Estimates, from a fitted model

Columns: ML-estimated lattice constant c [angstroms]; ML-estimated bulk modulus [gigapascals]; ML-estimated volume per atom [Å³/atom]
KZnCd₃F₉ (P6̄c2, no. 188), 7.72 68 14.23
GdAl2Cu3 (P6/mmm), 4.372 100 16.11
GeIr₄S₇ (P3̄m1, no. 164), 6.88 155 16.53
SrNiSbF (P4/nmm, no. 129), 9.17 65 19.83
MnS₈O₄ (P6₃/mmc, no. 194), 8.68 18.4 21.3
BaCdO (P6̄2m, no. 189), 5.76 49.3 23.1
CaCuSF (P4/nmm, no. 129), 8.29 81 15.48
K5Ni2S5 (I4mm), 10.21 22.7 26.7
Sn(SiAs)2 (I4/mmm), 14.76 52 22.7
BaCuSn (P63/mmc), 10.32 41.6 29.7
Sm₂Zn₆Si₃ (P6̄2m, no. 189), 4.557 85 17.87
LaNi₂Ge₀.₂P₁.₈ (I4/mmm, no. 139), 9.61 117 15.62
LiCsSe (P4/nmm), 7.91 20.9 29.3
Si₄RuAg₂O₁₁ (I4/m, no. 87), 8.67 79 12.90
Co2Sn3Se3 (R3), 9.93 89 20.7
TmP4Rh6 (P-6m2), 3.524 205 14.09
Sn₆₇Cu₄.₈₇W₂₈.₁₃ (I4/mmm, no. 139), 11.18 111 20.6
Gd5Al3 (P4/ncc), 8.17 53 26.4
AgPS₂ (R3̄m, no. 166), 14.52 31.4 20.3
Ba3EuRu2O9 (P63/mmc), 15.46 117 14.61
CeRu5C (P63/mmc), 7.65 219 14.55
Ba3HoRhO6 (R-3c), 11.73 112 15.98
AgZr₂(PSe₄)₃ (R3̄c, no. 167), 16.90 25.9 25.9
PbTi₀.₈₅Hf₀.₁₅O₃ (P4mm, no. 99), 4.617 76 13.08
TbOI (P4/nmm, no. 129), 9.47 40.1 23.9
Hg₀.₉₃₄Sr₂Au₀.₂Cu₀.₈O₄.₁₁ (P4/mmm, no. 123), 10.75 86 15.56
PrBFe (P4₂/mmc, no. 131), 9.58 81 16.67
ErZnNiAs₂ (P3̄m1, no. 164), 7.22 88 17.80
Pr₃ScSb₅ (P6₃/mcm, no. 193), 6.24 67 27.6
LiLa3GeS7 (P63), 6.18 59 22.6
Ba4Tl2Cd2HgO10 (I4/mmm), 15.72 90 17.13
Ba₃Dy₄Te₉ (R3, no. 146), 22.86 37.0 35.9